{"formula": "P2TiMnO8", "sg": "P-1", "xc": "ML-QSGW", "predicted band gap [eV]": 5.11}
{"formula": "Li2BaGeO4", "sg": "I-42m", "xc": "ML-hybrid DFT (HSE06)", "predicted band gap [eV]": 5.87}
{"formula": "LiBiAg15Al7B8O32", "sg": "P1", "xc": "ML-hybrid DFT (HSE06)", "predicted band gap [eV]": 2.23}
{"formula": "Ge2SnO6", "sg": "P2/m", "xc": "ML-hybrid DFT (HSE06)", "predicted band gap [eV]": 3.21}
{"formula": "Y2ScHfP4", "sg": "P2/m", "xc": "ML-hybrid DFT (HSE06)", "predicted band gap [eV]": 0.00}
{"formula": "VFCl3", "sg": "P21/m", "xc": "ML-hybrid DFT (HSE06)", "predicted band gap [eV]": 2.65}
{"formula": "Ho6WO12", "sg": "R-3", "xc": "ML-hybrid DFT (HSE06)", "remark": "4f levels left out", "predicted band gap [eV]": 4.45}
{"formula": "BiSiO3F", "sg": "P-62c", "xc": "ML-hybrid DFT (HSE06)", "predicted band gap [eV]": 5.22}
{"formula": "Li8ZrVOs2O12", "sg": "C2", "xc": "ML-hybrid DFT (HSE06)", "predicted band gap [eV]": 1.58}
{"formula": "KCuPtSCl12", "sg": "P21/m", "xc": "ML-hybrid DFT (HSE06)", "predicted band gap [eV]": 2.05}
{"formula": "C8H16CuIN2", "sg": "C2221", "xc": "ML-hybrid DFT (HSE06)", "predicted band gap [eV]": 4.35}
{"formula": "CH6F6N3P", "sg": "R-3m", "xc": "ML-hybrid DFT (HSE06)", "predicted band gap [eV]": 7.30}
{"formula": "AcSnGe", "sg": "I41md", "xc": "ML-hybrid DFT (HSE06)", "predicted band gap [eV]": 0.00}
{"formula": "Sr2Mg3H10", "sg": "C2/m", "xc": "ML-hybrid DFT (HSE06)", "predicted band gap [eV]": 4.05}
{"formula": "MgGa2O4", "sg": "Fd-3m", "xc": "ML-DD-RSH-CAM with spin-orbit coupling", "predicted band gap [eV]": 6.90}
{"formula": "NaGaHfBr6", "sg": "Cc", "xc": "ML-hybrid DFT (HSE06)", "predicted band gap [eV]": 3.46}